Approximate values: calculated results with some random noise added.

Applied to CuZn(110)/K2NiF4-type Sr2TiO4(001), approximate r2SCAN+rVV10 with HSE06 band edges gives the n-SBH as about 1.3 eV.
Property: dopant energy on the Al sublattice deep inside In0.5Al0.5As, relative to the primary interface site; system: substitutional Sn on the Al, Ga or In site at the In0.5Al0.5As/In0.5Ga0.5As(001) heterointerface (1.44×10¹⁴ atoms/cm²); approximate r2SCAN value: 0.12 eV.
With exchange and correlation described by approximate HSE06, the band offset shift (Al0.25Ga0.75N − GaN) for Al- or Ga-site B at the Al0.25Ga0.75N-on-GaN(0001) interface (2.85×10¹⁴ atoms/cm²) is -0.01 eV.
With the approximate HSE06 functional, the donor level (1+/0) below E_c for H_i-Al_Hf in HfZrO4 (#7, chemically ordered alloy) works out to about 5.0 eV.
The approximate r2SCAN number for the ideal work of separation with unrelaxed surfaces of a crystalline ReTa/ZrO2 stack, with 4.5 O/nm² at the interface (remark: a learned potential made the glass) is 3.38 J/m^2.
For C on B's site next to Mg on B's site in BN (F-43m), the approximate HSE06 metastable double acceptor level (1-/2-) below E_c is -0.06 eV.
The pair binding energy for neutral defects (positive means attraction) obtained with approximate HSE06 for Ta_W-O_S in 2H-WS2 is about 0.58 eV.
For the transition level (0/2-) below E_c for Mg on Sc's site next to Mg on Sc's site in cubic Sc2O3 (Ia-3), the approximate HSE06 value is about 4.02 eV.
In the approximate r2SCAN description of the In0.25Ga0.75N/GaN(0001) heterojunction with an interfacial Cl interstitial (2.85×10¹⁴ atoms/cm²), the segregation energy from bulk GaN is -1.20 eV.
Applied to Bi in place of As or P at the interface of In0.5Ga0.5P on GaAs(001) (0.78×10¹⁴ per cm²), approximate r2SCAN gives the band offset shift (In0.5Ga0.5P − GaAs) as 0.0 eV.
The predicted E_v(bottom layer) - E_v(top layer) for a bilayer with WTeSe on top of WS2 (remark: this method failed a lab check: barrier for holes), using approximate r2SCAN+rVV10 with HSE06 band edges, is -0.38 eV.
In this work, the E(dopant in In0.5Al0.5P) − E(dopant in In0.5Ga0.5P) for Sb_P at the In0.5Al0.5P/In0.5Ga0.5P(001) interface (1.55×10¹⁴ atoms/cm²) at the approximate r2SCAN level is about 0.2 eV.
What does approximate HSE06 give for the (0 0 1) in-plane migration barrier of Ga migration by the interstitial mechanism in La2O3 (P-3m1, hexagonal, charge +1)? about 1.10 eV.
The approximate r2SCAN data give the transition level (2+/0) above E_v for H_i-H_i in cubic GaP (remark: at or just beyond a band edge in HSE06) as about -0.26 eV.
